Estimated by a model fitted to DFT

Within estimated HSE06, Ga_i–C_i in monoclinic gallium oxide (remark: shallow levels aren't counted) is found to have a (3+/+) charge transition level below the CBM of 0.81 eV.

Within ML-HSE06, Nb on Hf's site next to interstitial Cu in monoclinic HfO2 (P21/c) (remark: shallow levels aren't counted) is found to have a donor ionization energy (+/0) of 1.6 eV.

Within surrogate HSE06, Ti_Zr–Ta_Zr in monoclinic zirconia (remark: shallow levels aren't counted) is found to have an acceptor ionization energy (0/-) of 4.75 eV.

Within estimated HSE06, Na_i–Cu_Al in corundum (alumina) (remark: shallow levels aren't counted) is found to have an acceptor ionization energy (0/-) of 3.42 eV.

Cd_Hf–Al_Zr in HZO (Pc, #7) (ordered alloy structure) was studied in ML-HSE06, where its binding energy of the complex (positive means attraction) for (Al_Zr–Cd_Hf)^+ from Al_Zr^+ + Cd_Hf^0 equals 1.25 eV.

Mg on In's site next to Y on In's site in InGaZnO4 (P2/m) (an ordered alloy) was studied in ML-predicted HSE06, where its binding energy of the complex (positive means attraction) for Fermi level in the middle of the gap equals 0.06 eV.

Within surrogate HSE06, O on Si's site next to Re on Zr's site in ZrSiO4 (I41/amd) is found to have a binding energy of the complex (positive means attraction) for neutral defects of 1.01 eV.

Within ML-predicted r2SCAN, V_Co-mediated C_Co diffusion in cobalt disilicide (Fm-3m, #225) (fluorite-type) is found to have a migration barrier of 2.76 eV.

In on Sn's site next to Mn on Sn's site in alpha-SnO (P4/nmm) was studied in ML-predicted HSE06, where its binding energy of the complex (positive means attraction) for (In_Sn–Mn_Sn)^0 from In_Sn^- + Mn_Sn^+ equals 0.36 eV.

Mn on Al's site next to Sb on Al's site in wurtzite AlN (P63mc) was studied in ML-estimated HSE06, where its binding energy of the complex (positive means attraction) for neutral defects equals 2.14 eV.

Within ML-estimated r2SCAN, H migration by the interstitial mechanism in LaAlO3 (R-3c) (rhombohedral, charge +1) is found to have a migration barrier of 0.54 eV.

Within ML-predicted HSE06, interstitial F next to interstitial Na in diamond cubic Si (Fd-3m) is found to have a binding energy of the complex (positive means attraction) for Fermi level at the valence band maximum of -0.15 eV.

B on C's site next to F on C's site in 3C-SiC (F-43m) was studied in ML-HSE06, where its binding energy of the complex (positive means attraction) for neutral defects equals 2.52 eV.

Within surrogate HSE06, Li_Si–Cd_Si in sinoite (disilicon dinitride oxide) (remark: shallow levels aren't counted) is found to have a (4-/5-) charge transition level below the CBM of 2.55 eV.

Within estimated HSE06, F on P's site next to interstitial K in zinc-blende InP (F-43m) is found to have a binding energy of the complex (positive means attraction) for (F_P–K_i)^3+ from F_P^2+ + K_i^+ of -0.38 eV.

Within ML-predicted HSE06, F on O's site next to interstitial Co in cubic Sc2O3 (Ia-3) is found to have a binding energy of the complex (positive means attraction) for (F_O–Co_i)^+ from F_O^+ + Co_i^0 of 0.21 eV.